Surrogate-model predictions

Compound & Theory & Ideal work of separation [J m-2] \\
\hline
NbSe₂(0001)/Ti₂AlN(101̄0) junction & ML-estimated r²SCAN+rVV10 & 1.36 \\